# Estimates from a network trained on simulations for possibly hypothetical materials (not simulated directly)

TiMnRhC (C222$_{1}$), neutral vacancy on the manganese sublattice (VMn), at the Mn-rich extreme; ML-r2SCAN; ΔE$_{f}$ 2.02 eV
cubic ZnSe(110) on top of cubic Tl2PtCl6(111); ML-r2SCAN+rVV10 (remark: this method failed a lab check); interfacial work of separation 0.27 J/m²
SnTi$_{3}$O$_{8}$ (P2); ML-r2SCANh; static ε$_{r}$ 40.9
Ca$_{3}$Y$_{2}$FeCuB$_{4}$O$_{14}$ (P3m1); ML-r2SCAN and HSE06; static ε$_{r}$ 13.2
La6PdI10 (P-1, no. 2); ML-r2SCAN+rVV10; formation energy -1.57 eV per atom
a-(GeO$_{2}$)$_{0.94}$(SiO$_{2}$)$_{0.06}$; ML-r2SCAN+rVV10 (remark: a learned potential made the glass); per-atom formation energy -1.78 eV per atom
Hf(0001)–KBr(110) interface; ML-r2SCAN+rVV10 with HSE06 band edges; Schottky barrier height for electrons 1.23 eV
LaYZr$_{2}$ScTiSi$_{2}$ (Cmcm), (010) slab; ML-r2SCAN; work function 2.49 eV
a-SnO$_{1.22}$P$_{0.52}$/ML WSe$_{2}$ insulator-semiconductor interface; ML-r2SCAN with hybrid band edges (remark: a learned potential made the glass; this method failed a lab check); electron barrier height 0.49 eV
TiNbGaC (P4mm); ML-HSE06; predicted VBM–CBM gap 0.00 eV
ordered MgSe$_{0.8}$S$_{0.2}$ (I$\bar{4}$m2); ML-r2SCAN and r2SCAN+rVV10; static ε$_{r}$ 6.6
Zr$_{6}$V$_{2}$Ga$_{2}$C$_{3}$ (P2), (100) slab; ML-r2SCAN; surface energy 1.94 J/m²
Zr$_{6}$SiSn$_{14}$Ge$_{6}$ (P4/m), (120) slab; ML-r2SCAN; work function 4.25 eV
HfRhGa (P$\bar{6}$2m), (10$\bar{1}$0) slab; ML-r2SCAN; work function 4.20 eV
amorphous Al0.7B0.3O1.5 on AlGaAs2; ML-r2SCAN with hybrid band edges (remark: a learned potential made the glass; this method failed a lab check); electron barrier height 1.90 eV
Ag$_{5}$Bi$_{4}$Se$_{4}$O$_{5}$ (I4/mmm), (001) slab; ML-r2SCAN+rVV10; surface energy 0.45 J/m²
HfTe$_{2}$–ML SnO interface; ML-r2SCAN+rVV10 with HSE06 band edges (remark: this method failed a lab check); Schottky barrier height for electrons 2.63 eV
tetragonal MoO$_{2}$(100)/cubic Rb$_{2}$Te(111) stack, lattice match 2; ML-r2SCAN+rVV10 with HSE06 band edges (remark: this method failed a lab check); Schottky barrier height for electrons 2.25 eV
Zr$_{5}$Ti$_{2}$PAuN$_{4}$ (Cmcm); ML-r2SCAN; free-carrier plasma frequency 2.88 eV
Ni$_{3}$SiC (Imma), (100) slab; ML-r2SCAN; work function 4.93 eV
SrZn$_{4}$Si$_{2}$ (Cmmm); ML-r2SCAN; G 42.5 GPa
a-(WO$_{3}$)$_{0.71}$(B$_{2}$O$_{3}$)$_{0.232}$(P$_{2}$O$_{5}$)$_{0.058}$; ML-r2SCAN with HSE06's shift (remark: a learned potential made the glass; this method failed a lab check); predicted E$_{g}$ (Tauc) 4.16 eV
film of Sr$_{5}$Si$_{3}$ on AlGaN$_{2}$(000$\bar{1}$); ML-r2SCAN; interface energy per unit area 1.00 J/m²
Yb3Hf4Se4 (P31); ML-r2SCAN; free-carrier plasma frequency 1.42 eV
a-(La$_{2}$O$_{3}$)$_{0.235}$(MgO)$_{0.383}$(SiO$_{2}$)$_{0.383}$; an ML model of a learned potential; specific mass 4.45 g/cc
Ca3TmFe8B8 (Ibam); ML-r2SCAN; formation energy -0.23 eV per atom
Li3AgO2 (Ibam), interstitial Ag, in the growth that favours it most; ML-r2SCAN with HSE06 band edges (remark: further charges may be stable); formation energy for E$_{F}$ in the middle of the band gap 3.68 eV
In4NAs2P (P-42m); ML-HSE06; predicted VBM–CBM gap 0.05 eV
La$_{2}$Pd$_{2}$O$_{5}$ (P4$_{2}$/m); ML-HSE06; optical permittivity ε$_{opt}$ 5.64
Cu$_{4}$GePt$_{3}$Se$_{6}$S$_{2}$ (C2/m); ML-r2SCAN+rVV10; B$_{0}$ 93 GPa
RuAsP$_{3}$ (Pc), (210) slab, from the bulk band edges; ML-HSE06; E$_{vac}$ − E$_{VBM}$ 5.60 eV
Cu$_{2}$Sc$_{2}$Ge$_{4}$O$_{13}$ (P2$_{1}$/m); ML-r2SCAN; effective hole mass 13.8 mₑ